monolayer GaTe on TaN(100) / ML-r²SCAN+rVV10 with HSE06 band edges (remark: this method failed a lab check) / Schottky barrier to the conduction band 0.47 eV
BiAuHfTe4 (Cc, #9) / ML-r²SCAN+rVV10 / predicted bandgap 0.50 eV